| compound | method | remark | result |
|---|---|---|---|
| amorphous As36Ga12Se52 | ML-hybrid DFT (HSE06) | a learned potential made the glass | predicted E_gap (excl. tail states) 2.1 eV |
| amorphous SiO2/HfO2 with an oxide layer of 75% Y and 25% Ti | ML-DFT (r2SCAN) | a learned potential made the glass; this method failed a lab check; the HfO2 is largely crystalline | Vth change -0.28 V |